Predictions of a model fitted to DFT (not calculations).

When a-Se0.53As0.29Si0.18 is calculated with an ML model of a learned potential, the density is 3.60 g/cm³.